* Nd2AlCrO6 (C2/m, no. 12): ML-r²SCAN+U equivalent Debye temperature for the first phonon frequency moment 702 K